ML estimates for known or invented materials (not simulated directly)

ML-r2SCAN gives Sr2ScLaO5 (Ima2) an electron effective mass including polaronic renormalisation of 1.7 m₀.
ML-r2SCAN+rVV10 and r2SCAN predicts that Ba4LaLuNb2O12 (R-3m) has an electron effective mass including polaronic renormalisation of 2.9 m₀.
ML-r2SCAN gives Cd2Sb3I (C2/c, no. 15) an electron effective mass including polaronic renormalisation of 0.21 m₀.
ML-r2SCAN predicts that C4H5N3O5 (Cmc21, no. 36) has an electron effective mass including polaronic renormalisation of 9 m₀.
ML-r2SCAN+rVV10 and r2SCAN gives SrAgBiTe3 (P21/m, no. 11) an electron effective mass including polaronic renormalisation of 0.36 m₀.
ML-r2SCAN gives MnSiO3 (Pnma, no. 62) an electron effective mass including polaronic renormalisation of 0.6 m₀.
ML-r2SCAN+rVV10 and r2SCAN predicts that MoO2F2 (Cmcm, no. 63) has an electron effective mass including polaronic renormalisation of 2.5 m₀.
ML-r2SCAN gives SrLaCeCu2S5 (Cmc21, no. 36) an electron effective mass including polaronic renormalisation of 1.5 m₀.